lithium rhodium hydride Li6RhH8 [Fm-3m, no. 225] by ML-r2SCAN → plasma frequency 3.30 eV
Sc2TiPd5 intermetallic [Pbam, no. 55] by ML-r2SCAN → plasma frequency 3.03 eV
TaPd8Mn2 intermetallic [C2/m, no. 12] by ML-r2SCAN → plasma frequency 2.71 eV
tantalum silver silicide Ta3AgSi [P4/nmm, no. 129] by ML-r2SCAN → plasma frequency 3.68 eV
La2Zn2Si3 [Cmcm] by ML-r2SCAN → plasma frequency 2.54 eV
ScPd5Zn4 [P4/mmm] by ML-r2SCAN → plasma energy in r2SCAN 5.38 eV
HfCo3Ga2 intermetallic [Cmmm, no. 65] by ML-r2SCAN → plasma frequency 3.31 eV
Bi4S2Se [R-3m, no. 166] by ML-r2SCAN+D4, from the Fermi surface → mean plasma frequency 1.24 eV
TiFeCo2 intermetallic [I-42m, no. 121] by ML-r2SCAN, from the Fermi surface → mean plasma frequency 4.19 eV
LiCo3Ni4Si14 [Pm] by ML-r2SCAN → plasma frequency 4.39 eV
zirconium cadmium oxide Zr6Cd2O [P21/c, no. 14] by ML-r2SCAN → plasma frequency 1.80 eV
GdFe3Ni3Hg2Rh12 [Cmmm] by ML-r2SCAN → plasma frequency 3.73 eV
PrNi2In intermetallic [Pmma, no. 51] by ML-r2SCAN → plasma frequency 3.67 eV
scandium copper antimonide Sc2CuSb4 [P-4m2, no. 115] by ML-r2SCAN → plasma frequency 4.96 eV
copper scandium sulfide Cu3Sc5S4 [R-3m, no. 166] by ML-r2SCAN → plasma frequency 3.04 eV
GePt5Sb [P4/mmm, no. 123] by ML-r2SCAN → plasma frequency 3.81 eV
Sr13Mg2 intermetallic [P-1, no. 2] by ML-r2SCAN → plasma frequency 2.00 eV
PrPt2Sn2 [I4/mmm] by ML-r2SCAN → plasma frequency 5.33 eV
Mn2HgGa intermetallic [P4/mmm, no. 123] by ML-r2SCAN → plasma frequency 4.12 eV
BaAgAu4Ga2 [R-3m] by ML-r2SCAN → plasma frequency 5.23 eV
Ba8Mg3Cu3Au2 intermetallic [Pmm2, no. 25] by ML-r2SCAN → plasma frequency 2.15 eV
K4AgAu [I422] by ML-r2SCAN → plasma frequency 2.81 eV
zirconium titanium niobium nitride ZrTi2NbN4 [P2/m, no. 10] by ML-r2SCAN → plasma frequency 7.14 eV
CaNiPtGa2 intermetallic [P4/nmm, no. 129] by ML-r2SCAN → plasma frequency 4.64 eV
zirconium vanadium ruthenium boride ZrV2Ru5B2 [P4/mbm, no. 127] by ML-r2SCAN → plasma frequency 2.50 eV
P2Sc2Zn [Immm, no. 71] by ML-r2SCAN → plasma frequency 3.23 eV
Nb2PdAu intermetallic [Cmmm, no. 65] by ML-r2SCAN → plasma frequency 6.14 eV
Ag3Al9Fe3Ho6Ir [Fm-3m, no. 225] by ML-r2SCAN, from the Fermi surface → mean plasma frequency 1.75 eV
Bi16Ge7Pt8Si [P3m1, no. 156] by ML-r2SCAN+rVV10 → plasma frequency 3.10 eV
Ag4Ga5Pt intermetallic [P63/m, no. 176] by ML-r2SCAN → plasma frequency 5.57 eV
aluminum nickel silver telluride Al6Ni3AgTe2 [Fm-3m, no. 225] by ML-r2SCAN → plasma frequency 3.52 eV
Y2Cu3Zn intermetallic [Fmmm, no. 69] by ML-r2SCAN → plasma frequency 4.81 eV